A fitted model's guesses.

Fr2NaInBr6 (Fm-3m) / ML-r²SCAN+rVV10 / bulk modulus 22.1 GPa
iron (Fe) (P63/mmc), germanium dissolved at low concentration / ML-DFT-r2SCAN / heat of solution from its element -0.34 eV
Pd6AgAu2 (C2/m), (20-1) surface / ML-DFT-r2SCAN / work function 5.12 eV
Pd(001) on MgF2(110) / ML-r²SCAN+rVV10 with HSE06 band edges / electron barrier 3.41 eV
Ca3O(CO4) (Pnma) / ML-DFT-r2SCAN / mean electron effective mass 0.89 m_e
Ba2Sr2(SnN2)N2 (R-3m) / an ML model of an optimally tuned hybrid / predicted band gap 1.57 eV
lutetium phosphate (LuPO4) (P3m1) / ML-DD-r²SCANH with spin-orbit coupling / predicted band gap 9.15 eV
CsKS (P212121), neutral S vacancy, sulfur chemical potential at its upper limit / ML-DFT-r2SCAN / formation energy 4.56 eV
TlBiPa2O8 (Cc) / ML-DFT-HSE06 / predicted band gap 2.95 eV
VIr on top of Ge(111) / ML-r²SCAN with HSE06 band edges (remark: this method failed a lab check) / electron barrier 0.61 eV
Sr2MgBi2 (Cmc21) / ML-DFT-r2SCAN / bulk modulus 29.8 GPa
MgAg5Ga6 (C2/m), (110) surface / ML-DFT-r2SCAN / adsorption energy of O by r2SCAN -0.37 eV
IrPd2Zn8 (Immm) / ML-DFT-r2SCAN / plasma frequency 5.39 eV
GeTe5 (Cmcm) / ML-r²SCAN+D4 / formation energy 0.05 eV/atom
Mg6AgSn (P4/mmm), (101) surface / ML-DFT-r2SCAN / work function 3.69 eV
Fm-3m SrTe(100) covered by R-3m LiCoO2(10-14) / ML-r²SCAN+rVV10 with HSE06 band edges / valence offset (film less substrate) -1.63 eV
a-BeO0.86N0.1/SiGe insulator-semiconductor interface / ML-r²SCAN with hybrid band edges (remark: a learned potential made the glass; this method failed a lab check) / electron barrier 3.35 eV
Na3Nd2(BO3)3 (Amm2) / ML-DFT-r2SCAN / static dielectric constant 10.6
ReOsB2 (P-6m2), (11-24) surface / ML-DFT-r2SCAN / work function 4.79 eV
amorphous SiO2/HfO2 with an oxide layer of 50% Al and 50% Ti / ML-DFT-r2SCAN (remark: a learned potential made the glass; this method failed a lab check; the HfO2 is largely crystalline) / threshold shift 0.081 V
Ba2TeI2 (P4/ncc) / ML-r²SCAN+rVV10 / bulk modulus 22.6 GPa
PdTl4 (Ccce), (010)-oriented surface / ML-DFT-r2SCAN / work function 3.56 eV
ZnAs7Pd2 (Pmm2), (113)-oriented surface / ML-DFT-r2SCAN / surface energy 0.58 J/m2
SrY (P-3) / ML-DFT-r2SCAN / plasma frequency 1.43 eV